GaAlP2 [R3m], P on Ga's site, in the growth that favours it most; ML-r2SCAN with HSE06 band edges (remark: further charges may be stable); charge-state -1 formation energy (EF at the VB maximum): 4.21 eV
smirnite (Bi2O2(TeO3)), substitutional P impurity at the O site, optimal growth conditions for forming the defect; ML-r2SCAN+rVV10 with HSE06 band edges (remark: further charges may be stable); charge-state -1 formation energy (EF at the VB maximum): 7.41 eV
ZrO2 [Pca21], interstitial H, in the growth that favours it most; ML-r2SCAN with HSE06 band edges (remark: further charges may be stable); charge-state -1 formation energy (EF at the VB maximum): 5.91 eV
Li8N2Se [I41md], substitutional Te impurity at the Se site, optimal growth conditions for forming the defect; ML-r2SCAN with HSE06 band edges (remark: further charges may be stable); charge-state -1 formation energy (EF at the VB maximum): 3.47 eV
GaN [Fm-3m], substitutional Zn impurity at the Ga site, optimal growth conditions for forming the defect; ML-r2SCAN with HSE06 band edges (remark: further charges may be stable); charge-state -1 formation energy (EF at the VB maximum): 1.94 eV
Ca2PF [Fd-3m], substitutional O impurity at the P site, optimal growth conditions for forming the defect; ML-r2SCAN with HSE06 band edges (remark: further charges may be stable); charge-state -1 formation energy (EF at the VB maximum): 3.70 eV
Hf2Pd2AlSb [I-42d], substitutional O impurity at the Sb site, optimal growth conditions for forming the defect; ML-r2SCAN with HSE06 band edges (remark: further charges may be stable); charge-state -1 formation energy (EF at the VB maximum): 5.85 eV
Gd3InS6 [Pnnm], H interstitial, optimal growth conditions for forming the defect; ML-r2SCAN+rVV10 with HSE06 band edges (remark: further charges may be stable); charge-state -1 formation energy (EF at the VB maximum): 3.25 eV
Ba2As2TeO9 [P-1], Ba vacancy, in the growth that favours it most; ML-r2SCAN with HSE06 band edges (remark: further charges may be stable); charge-state -1 formation energy (EF at the VB maximum): 4.52 eV
CaYGa3O7 [Cmm2], substitutional Mg impurity at the Y site, optimal growth conditions for forming the defect; ML-r2SCAN with HSE06 band edges (remark: further charges may be stable); charge-state -1 formation energy (EF at the VB maximum): 3.61 eV
Sr5Ga6O14 [P21/c], H interstitial, optimal growth conditions for forming the defect; ML-r2SCAN with HSE06 band edges (remark: further charges may be stable); charge-state -1 formation energy (EF at the VB maximum): 5.44 eV
ZrNBr [R-3m], substitutional Gd impurity at the Zr site, optimal growth conditions for forming the defect; ML-r2SCAN+rVV10 with HSE06 band edges (remark: further charges may be stable); charge-state -1 formation energy (EF at the VB maximum): 1.73 eV
SrB2S4 [P21/c], substitutional Pt impurity at the B site, optimal growth conditions for forming the defect; ML-r2SCAN with HSE06 band edges (remark: further charges may be stable); charge-state -1 formation energy (EF at the VB maximum): 3.99 eV
CaNbSbO6 [P-31c], substitutional F impurity at the O site, optimal growth conditions for forming the defect; ML-r2SCAN with HSE06 band edges (remark: further charges may be stable); charge-state -1 formation energy (EF at the VB maximum): 5.23 eV
MgCdZn2Te4 [I-42m], substitutional Li impurity at the Zn site, optimal growth conditions for forming the defect; ML-r2SCAN+rVV10 with HSE06 band edges (remark: further charges may be stable); charge-state -1 formation energy (EF at the VB maximum): 1.12 eV
PbMnO3 [I4/m], substitutional Tl impurity at the Pb site, optimal growth conditions for forming the defect; ML-r2SCAN with HSE06 band edges (remark: further charges may be stable); charge-state -1 formation energy (EF at the VB maximum): 1.81 eV